Neural-network predictions for known or invented materials (not calculations):

ScHf2Zr3N6 (space group C2/m); ML-DFT-PBEsol; shear elastic modulus 171 GPa
Ag2CdGeTeSe3 (space group Cm), H_i; ML-r2SCAN+rVV10 with HSE06 band edges (remark: further charges may be stable); (+1/0) thermodynamic transition level above the valence band edge 0.67 eV
zirconium silicon telluride–monolayer platinum ditelluride interface; ML-r2SCAN+rVV10; rigid work of separation 0.29 J/m²
KSO2Br (space group Pmmn); ML-DFT-HSE06; estimated band gap 2.65 eV
Sm2SnSb (space group Cmcm), (010) surface plane; ML-DFT-r2SCAN; surface energy γ 0.60 J/m²
Sr2Ga3Al4Ge (space group P-4m2); ML-DFT-r2SCAN; estimated band gap 0.00 eV
film of hexagonal V2GaC(0001) on monoclinic HZO(001) [ferroelectric hafnia (100)]; ML-r2SCAN+rVV10 with HSE06 band edges (remark: this method failed a lab check); n-type SBH 1.29 eV
cadmium sulfide (0001) covered by trivanadium silicide; ML-DFT-r2SCAN; interface energy per unit area 0.24 J/m²
CaZn2(AsO4)2 (space group R-3), V_O[0], O-rich; ML-DFT-PBEsol; E_form 1.97 eV
GaSiP (space group Imm2); ML-r2SCAN+rVV10, quasi-harmonic to first order; direction-averaged linear expansion coefficient α_L(300 K) computed with the r2SCAN functional 4.3 ppm/K
Li2CuZrTe4 (space group I-4); ML-r2SCAN+rVV10; estimated band gap 0.00 eV
β-Ga2O3(010) covered by zirconium monosilicide; ML-r2SCAN with HSE06 band edges (remark: this method failed a lab check); n-type SBH 0.13 eV
bcc Hf, dilute Mo dopant; ML-DFT-r2SCAN; heat of solution with respect to the pure elemental solute 0.70 eV
gallium nitride covered by a-Si0.8Zr0.2O1.9; ML-r2SCAN with hybrid band edges (remark: a learned potential made the glass; this method failed a lab check); conduction band offset (Si0.8Zr0.2O1.9 minus GaN) 3.49 eV
Cu2VSe3(PSe4) (space group Cm), (010) surface, from the bulk band edges; ML-DFT-HSE06; ionisation energy 5.89 eV
amorphous Au53Te39Ti8 oxide; ML-DFT-r2SCAN (remark: a learned potential made the glass); energy of formation -1.40 eV atom⁻¹
Na3Sr2MoO6 (space group C2/m); ML-r2SCAN+U; bulk modulus B_0 76 GPa
SrTiGeO5 (space group C2/c); ML-DFT-r2SCAN; clamped-ion dielectric permittivity ε(∞) 4.30
Ba2SrGa2O6 (space group R3m); ML-DD-r2SCANH with spin-orbit coupling; estimated band gap 6.05 eV
InAsO3 (space group Cmc21); ML-r2SCAN+rVV10 (remark: without LO-TO splitting); highest Γ-point phonon frequency 748 cm-1
Ta13NiMo5 (space group P-42m), (111) surface; ML-DFT-PBEsol; surface energy γ 3.01 J/m²
Hf6Sc5GaTe7 (space group Pm-3); ML-DFT-r2SCAN; shear elastic modulus 48.2 GPa
Ta2WSi2N6 (space group Pc); ML-DFT-r2SCAN; ε_elec from r2SCAN 11.7
cubic lanthanum phosphide (100)/cubic sodium bromide (100) junction; ML-r2SCAN+rVV10 with HSE06 band edges; valence band offset (LaP relative to NaBr) 3.26 eV
P4/nmm BaHfN2(001) on P42/mnm SnO2(100), fit 2; ML-r2SCAN+rVV10 (remark: this method failed a lab check); W_sep 0.85 J/m²
silver(100)–monolayer WSi2N4 interface; ML-r2SCAN+rVV10; rigid work of separation 0.43 J/m²
Sr2BiRuO6 (space group P21/c); ML-DFT-r2SCAN; direction-averaged phonon thermal conductivity of the isotopically pure crystal at 300 K from the Boltzmann transport equation with r2SCAN 1.65 W/m·K
ScSb3Te6 (space group R-3m), Si_Sb; ML-r2SCAN+rVV10 with HSE06 band edges (remark: further charges may be stable); (0/-1) thermodynamic transition level above the valence band edge 0.08 eV
Sc3Sb2Te (space group P3); ML-r2SCAN+rVV10; bulk modulus B_0 70 GPa
amorphous Hf0.8Mg0.2S1.1N0.47 on Si; ML-r2SCAN with hybrid band edges (remark: a learned potential made the glass; this method failed a lab check); conduction band offset (Hf0.8Mg0.2S1.1N0.47 minus Si) 0.87 eV
SrSc3Cu4Mo8O32 (space group P-1); ML-DFT-HSE06; E_form -2.09 eV atom⁻¹
Al4Ir2CuZn (space group R-3m); ML-DFT-r2SCAN; shear elastic modulus 58 GPa